Rough figures, taken from calculations and perturbed at random.

We report the approximate HSE06+SOC band offset CBM(Hg0.1875Zn0.8125Te) − CBM(GaSb) for the GaSb–HgZnTe (Hg fraction 0.1875) heterointerface, (110) orientation, at the in-plane lattice constant of GaSb (remark: this method failed a lab check: barrier for electrons) as about 0.24 eV.
System: the La_Hf-Mg_Hf associate in o-HfO2 (Pca21, No. 29) (remark: the host may rearrange around La_Hf–Mg_Hf(+1)); functional: approximate r2SCAN; E(+1/0) - E_VBM: -0.01 eV.
The value we adopt for the approximate r2SCAN+rVV10 W_sep of the Ga(010)/VN(001) (rock salt structure) interface is 1.0 J m-2.
The band offset VBM(In0.25Ga0.75As0.5625P0.4375) − VBM(In0.125Al0.4375Ga0.4375As) for the In0.25Ga0.75As0.5625P0.4375–In0.125Al0.4375Ga0.4375As heterointerface, (001) orientation, at the in-plane lattice constant of GaAs, according to approximate HSE06+SOC, is about 0.06 eV.
For Fe migration by the interstitial mechanism in YOF (R-3m, rhombohedral, charge +1, unpaired electrons: 3), we find the approximate r2SCAN migration barrier within the (0 0 1) plane to be about 3.07 eV.
Estimated vacancy formation energy E_f for vacancy-assisted diffusion of substitutional Ni on Cu sites in Cu (Fm-3m, No. 225, fcc) (approximate r2SCAN): 1.24 eV.
If approximate HSE06+SOC is used for AlAs0.4375P0.5625/AlAs on GaAs(110), the resulting band offset VBM(AlAs0.4375P0.5625) − VBM(AlAs) is -0.10 eV.
Checked the approximate r2SCAN E(+3/+2) - E_VBM for Ti on Zr's site next to a vacancy of O in monoclinic ZrO2 (P21/c) and got about 0.2 eV.
In the case of B on Ga's site next to interstitial F in wurtzite GaN (P63mc) (remark: B_Ga–F_i can rearrange into a lower defect; F_i can rearrange into a lower defect), the E_bind (> 0 is attractive) for neutral defects from approximate HSE06 is 1.38 eV.
Modelling the F_O-Vac_Al associate in corundum (Al2O3) (remark: v_Al can rearrange into a lower defect) with approximate PBE0, one finds that the E_bind (> 0 is attractive) for F_O^{+1} + Vac_Al^{-3} → (F_O-Vac_Al)^{-2} is about 1.78 eV.
Result for BeS(110) deposited on In2Se3(10-10), approximate r2SCAN+rVV10 with HSE06 band edges level, band offset CBM(BeS) − CBM(In2Se3): 1.5 eV.
Method: approximate HSE06; property: impurity segregation energy (interface minus bulk In0.5Ga0.5As); structure: an interfacial Si impurity occupying the Al, Ga or In site in the In0.5Al0.5As-on-In0.5Ga0.5As(001) heterostructure (1.44×10¹⁴ per cm²); value: 0.0 eV.
